Surrogate-model predictions for possibly hypothetical materials (not first-principles results).

Compound & Space group & Functional & Result \\
\hline
monoclinic K$_5$Ba$_{35}$Te$_9$As$_{15}$Se$_6$ & Cc & ML-HSE06 & bandgap calculated with spin–orbit coupling (SOC) 1.7 eV \\
La5Pd2Al & I4/mcm & ML-r2SCAN & ħω_p (intraband, unscreened) 2.1 eV \\